* SrPtAgAl5 (Imm2, No. 44): ML-r2SCAN reflectance (dip in reflectance) 53.5 %
* Y6CS5 (C2/m, No. 12): ML-r2SCAN reflectance (dip in reflectance) 8.8 %
* ScAuGaAl (Pmmm, No. 47): ML-r2SCAN reflectance (dip in reflectance) 52.1 %
* MnCoRuAl (F-43m, No. 216): ML-r2SCAN reflectance (dip in reflectance) 51.0 %
* LuScZrWRu4 (R3m, No. 160): ML-r2SCAN reflectance (dip in reflectance) 52.9 %
* Ca9Be3Ni4P16 (Immm, No. 71): ML-r2SCAN reflectance (dip in reflectance) 30.2 %
* MoRh2Cu (P-4m2, No. 115): ML-r2SCAN reflectance (dip in reflectance) 62.1 %
* Co2Rh (Pnma, No. 62): ML-r2SCAN reflectance (dip in reflectance) 61.5 %
* Mg4CuGa3 (P4/mmm, No. 123): ML-r2SCAN reflectance (dip in reflectance) 61.9 %
* Hf14Zn7FeRu8Rh6 (P4/mmm, No. 123): ML-r2SCAN reflectance (dip in reflectance) 46.2 %
* TiGeTe (P4/nmm, No. 129): ML-r2SCAN reflectance (dip in reflectance) 42.8 %
* Zr5SnPd6 (Immm, No. 71): ML-r2SCAN reflectance (dip in reflectance) 36.8 %
* Sc4Ag27Ir9 (C2/m, No. 12): ML-r2SCAN reflectance (dip in reflectance) 53.8 %
* Sc4SiBiSe2 (P2/m, No. 10): ML-r2SCAN+rVV10 reflectance (dip in reflectance) 36.8 %
* YBr (R-3m): ML-r2SCAN+rVV10 reflectance (dip in reflectance) 23.7 %
* Ir2InSi (P63/mmc, No. 194): ML-r2SCAN reflectance (dip in reflectance) 41.5 %